Output of a DFT surrogate for known or invented materials (not calculations).

With ML-HSE06 + spin-orbit coupling, we obtain for the In0.25Ga0.75As0.625P0.375/In0.0625Al0.9375As0.125P0.875 heterojunction, pseudomorphic on In0.375Al0.625As(001) (remark: this method failed a lab check) a conduction band discontinuity ΔE_c (positive if higher in In0.0625Al0.9375As0.125P0.875) of 0.02 eV.